Formula; Symmetry; Method; Hydrostatic bulk modulus [GPa]
Y6PdZn2; P-62m; ML-r2SCAN+rVV10; 58
MgZr5In4; P4/mmm; ML-r2SCAN; 93